Output of a DFT surrogate for real and hypothetical materials (not calculations):

| compound | space group | case | functional | remark | result |
|---|---|---|---|---|---|
| SrPt5Si3 | Cmcm | - | ML-r2SCAN meta-GGA | - | plasma frequency ω$_p$ 3.24 eV |
| a-Al$_2$O$_3$ in contact with SiGe | - | - | ML-r2SCAN with hybrid band edges, after melting in r2SCAN | this method failed a lab check | electron injection barrier 2.07 eV |
| Ca$_2$TiO$_4$ | P4$_1$22 | oxygen vacancy migration, ion charge: -2, path: the easiest | ML-r2SCAN on a learned potential's paths | - | diffusion barrier 0.58 eV |
| P2/c InTaO4(010) on C2/c Ta2O5(100) | - | - | ML-r2SCAN+rVV10 with HSE06 band edges | - | valence band offset of the film with respect to the substrate -0.29 eV |